Estimates from a network trained on simulations for materials that may not exist (not first-principles results)

When Ag2BeGeS4 (I-4) is calculated with ML-DFT-r2SCAN, the low-frequency dielectric constant is 8.9.
When Ga3Al on amorphous SiO2 is calculated with ML-DFT-r2SCAN (remark: a learned potential made the glass), the rigid work of separation is 0.35 J m-2.
When the (001) surface of Mg16Ga7InP8N32 (P-1) is calculated with ML-DFT-r2SCAN, the γ$_{surf}$ is 1.50 J m-2.
When Na$_2$RbP (Fm$\bar{3}$m, no. 225) is calculated with ML-DFT-HSE06, the predicted bandgap is 1.63 eV.